Predictions of a model fitted to DFT for possibly hypothetical materials.

Within ML-r²SCAN, the (Al_Zr + Zr_Al) defect complex in trigonal ZrAl4C4 [P-3m1] (charge: 0) is found to have a formation energy of a close antisite pair of 3.07 eV.